Machine-learning estimates for real and hypothetical materials:

Al3W5Sr (I4/mmm); ML-r2SCAN; estimated band gap E_g: 0.00 eV
GaCuLa2Se5 (Cmc2_1), Sb_Se center; ML-HSE06 (remark: further charges may be stable); ε(0/-) − E_v: 0.76 eV
4H-SiC channel with an a-Ga0.6Mg0.4O1.3 dielectric; ML-r2SCAN with hybrid band edges (remark: a learned potential made the glass; this method failed a lab check); conduction-band offset (Ga0.6Mg0.4O1.3 minus 4H-SiC): -0.67 eV
Mn3ZrMg3La2O14 (C2/m); ML-r2SCAN+U; conduction-band effective mass: 1.60 m_e